- Sn4ZnAu9Sc5 [I-4]: ML-r²SCAN modulus of elasticity in shear 26.8 GPa
- amorphous Hf0.8Dy0.2O1.9 on SiGe: ML-r2SCAN with hybrid band edges (remark: a learned potential made the glass; this method failed a lab check; 4f levels left out) electron barrier from the semiconductor into the insulator 2.09 eV
- WCdF8 [P31m]: ML-r2SCAN+rVV10 estimated band gap Eg 4.36 eV
- AlCoSiNi6(103) surface [I4mm]: ML-r²SCAN γ_surf 2.29 J/m^2
- YLi3N2 [P-3m1]: ML-r²SCAN high-frequency dielectric constant 6.05
- La4Ge3Rh [P-3m1]: ML-r²SCAN estimated band gap Eg 0.00 eV
- BAs(001) covered by MgPd: ML-r2SCAN with HSE06 band edges (remark: this method failed a lab check) n-SBH 1.40 eV
- Zn4TiSc2O9 [P21]: ML-r²SCAN (remark: without LO-TO splitting) highest optical phonon frequency at Γ 699 cm^-1
- a-Ta-Sr-Ge-Si-O (cation ratio Ta:Sr:Ge:Si = 60:17:15:8): ML-r2SCAN+rVV10 (remark: a learned potential made the glass) E_form -2.92 eV/atom
- amorphous germanium-tellurium-selenium-sulfur (27 at.% Ge, 49 at.% Te, 21 at.% Se and 3 at.% S): ML-r2SCAN+rVV10 (remark: a learned potential made the glass) gravimetric density 4.97 g/cc
- Co2MnSi(110) on a Si3Ge(112) [diamond structure (110)] substrate: ML-r2SCAN+rVV10 with HSE06 band edges (remark: this method failed a lab check) n-SBH 0.29 eV
- Ca0.5Pb0.5Zr0.25Ti0.75O3–Ba0.5Sr0.5Zr0.25Hf0.75O3 heterointerface (substrate: PbSn0.75Ti0.25O3(001)): an ML model of a dielectric-dependent hybrid with spin–orbit coupling (remark: this method failed a lab check) electron barrier from the first layer into the second layer 1.76 eV
- AlTi3Mg2 [R-3m]: ML-r²SCAN enthalpy of formation -0.05 eV/atom
- AlScN2 [P4/mmm], (112) surface: ML-r²SCAN r²SCAN ΔE_ads(F) -1.59 eV
- LaB6 on AlN(10-10): ML-r2SCAN with HSE06 band edges (remark: this method failed a lab check) n-SBH 2.41 eV
- Cr5B4Sb3 [Amm2]: ML-GGA-PBEsol ρ(300 K) 69 μΩ·cm